Estimates, from a fitted model

For each compound: ML-estimated melting point [kelvins]; ML-estimated heat conductivity [W m⁻¹ K⁻¹]
Rb3Se 770, 4.92
PbAuBr5 490, 0.381
DyCo5Sn2Mo6 1600, 7.3
ZnSi2 980, 15.6
Cs2KTlF6 1100, 1.16
CsFeAsI6 610, 0.497
LiSeCAs 660, 3.60
TmBiTe 1500, 14.6